Estimated by a model fitted to DFT

Within surrogate r2SCAN+rVV10, the Fm-3m YSb (100)/P-6m2 WC (10-10) interface is found to have a work of separation W$_{sep}$ of 1.63 J/m^2. the P2$_{1}$/c Ca$_{3}$WO$_{6}$ (001)/I4/mmm K$_{2}$MgH$_{4}$ (001) interface was studied in surrogate r2SCAN+rVV10, where its work of separation W$_{sep}$ equals 1.03 J/m^2. the C2/c LuNbO$_{4}$ (110)/Pm-3m Na$_{3}$OCl (100) interface was studied in surrogate r2SCAN+rVV10, where its work of separation W$_{sep}$ equals 1.69 J/m^2. P6/mmm LaGa2(10-11) on Cmcm ZrSi2(021) was studied in surrogate r2SCAN+rVV10, where its work of separation W$_{sep}$ equals 2.01 J/m^2. Fm-3m HoTe(100) on Pnma SrRuO3(010) was studied in surrogate r2SCAN+rVV10, where its work of separation W$_{sep}$ equals 3.39 J/m^2. I4/mmm In(001) on Pm-3m Sr3SnO(100) was studied in surrogate r2SCAN+rVV10, where its work of separation W$_{sep}$ equals 1.19 J/m^2. Within surrogate r2SCAN+rVV10, the P6/mmm BaAg$_{5}$ (11-21)/Fm-3m Rh (110) interface is found to have a work of separation W$_{sep}$ of 2.83 J/m^2. Co(0001) on ZrSi(210) (FeB structure) was studied in surrogate r2SCAN+rVV10 (remark: this method has passed no lab check, and failed one on pairs that react), where its work of separation W$_{sep}$ equals 3.61 J/m^2. Fm-3m Ir(100) on P31c Si3N4(10-10) was studied in surrogate r2SCAN+rVV10 (remark: this method failed a lab check: work of separation), where its work of separation W$_{sep}$ equals 3.28 J/m^2. the Fddd TiSi$_{2}$ (010)/Fm-3m TbN (100) interface was studied in surrogate r2SCAN+rVV10 (remark: this method failed a lab check: work of separation), where its work of separation W$_{sep}$ equals 1.85 J/m^2. Within surrogate r2SCAN+rVV10, the Pm-3m BaNbO$_{3}$ (110)/P-4m2 AlInAs$_{2}$ (112) [zincblende (110)] interface (remark: this method failed a lab check: work of separation) is found to have a work of separation W$_{sep}$ of 1.41 J/m^2. Within surrogate r2SCAN+rVV10, the P4/mmm NbIr (110)/I-4 Zr$_{3}$Te (110) interface is found to have a work of separation W$_{sep}$ of 4.68 J/m^2. Within surrogate r2SCAN+rVV10, Pn-3m SiC2N4(110) on I-42d AgInSe2(101) is found to have a work of separation W$_{sep}$ of 0.39 J/m^2. P63/mmc Co(10-11) on Fdd2 Y3Ge5(010) was studied in surrogate r2SCAN+rVV10, where its work of separation W$_{sep}$ equals 2.86 J/m^2. Within surrogate r2SCAN+rVV10, the P-31c Ti$_{3}$O (0001)/F-43m BN (110) interface (remark: this method failed a lab check: work of separation) is found to have a work of separation W$_{sep}$ of 3.87 J/m^2. Within surrogate r2SCAN+rVV10, Im-3m W(100) on Pnma SrNbO3(101) is found to have a work of separation W$_{sep}$ of 3.15 J/m^2. Fm-3m DyH2(111) on P63/mmc Pm(0001) was studied in surrogate r2SCAN+rVV10, where its work of separation W$_{sep}$ equals 1.9 J/m^2. Within surrogate r2SCAN+rVV10, Pm-3m KMgF3(100) on P42/mnm ZnF2(101) is found to have a work of separation W$_{sep}$ of 0.61 J/m^2. the I4/m Nb$_{5}$Te$_{4}$ (110)/P6$_{3}$/mmc BaAgP (10-12) interface was studied in surrogate r2SCAN+rVV10 (remark: this method failed a lab check: work of separation), where its work of separation W$_{sep}$ equals 0.75 J/m^2. the P4/mmm NbIr (110)/I-4 ZnIn$_{2}$Se$_{4}$ (001) interface was studied in surrogate r2SCAN+rVV10 (remark: this method failed a lab check: work of separation), where its work of separation W$_{sep}$ equals 2.68 J/m^2. Pm-3m ErMg(110) on Pm-3n Nb3Sn(110) was studied in surrogate r2SCAN+rVV10, where its work of separation W$_{sep}$ equals 3.1 J/m^2. the Pmn2$_{1}$ TaIrTe$_{4}$ (001)/P6$_{3}$/mmc Be (10-11) interface was studied in surrogate r2SCAN+rVV10, where its work of separation W$_{sep}$ equals 0.4 J/m^2. Within surrogate r2SCAN+rVV10, the Al$_{3}$Sc (111)/rutile-structured GeO$_{2}$ (101) interface (remark: this method failed a lab check: a work of adhesion's change between two substrates) is found to have a work of separation W$_{sep}$ of 3.14 J/m^2. Within surrogate r2SCAN+rVV10, the P6/mmm TaB$_{2}$ (10-11)/P6$_{3}$/mmc Co (0001) interface is found to have a work of separation W$_{sep}$ of 4.36 J/m^2. the Fm-3m Rh$_{2}$P (100)/P6$_{3}$/mmc NbSe$_{2}$ (0001) interface was studied in surrogate r2SCAN+rVV10, where its work of separation W$_{sep}$ equals 2.16 J/m^2. the P2$_{1}$/c Pd$_{7}$Se$_{2}$ (100)/P6$_{3}$/mmc AlTi$_{4}$N$_{3}$ (0001) interface was studied in surrogate r2SCAN+rVV10, where its work of separation W$_{sep}$ equals 4.45 J/m^2. Within surrogate r2SCAN+rVV10, the Pm-3m YPt$_{3}$ (100)/Ibam SiSe$_{2}$ (010) interface (remark: this method failed a lab check: work of separation) is found to have a work of separation W$_{sep}$ of 1.83 J/m^2. Within surrogate r2SCAN+rVV10, P63/mcm Zr5Si3(10-10) on P21/m HfTe3(001) is found to have a work of separation W$_{sep}$ of 1.99 J/m^2. Within surrogate r2SCAN+rVV10, Fm-3m SnF3(100) on P4/nmm BiOI(001) is found to have a work of separation W$_{sep}$ of 0.18 J/m^2. Within surrogate r2SCAN+rVV10, AgMg(110) on ReB2(11−20) (rhenium diboride structure) (remark: this method has passed no lab check, and failed one on pairs that react) is found to have a work of separation W$_{sep}$ of 2.95 J/m^2. the Sc (0001)/NiSi (011) interface was studied in surrogate r2SCAN+rVV10 (remark: this method has passed no lab check, and failed one on pairs that react), where its work of separation W$_{sep}$ equals 4.03 J/m^2. Fm-3m YSe(100) on R-3c Zr3O(0001) was studied in surrogate r2SCAN+rVV10, where its work of separation W$_{sep}$ equals 1.9 J/m^2.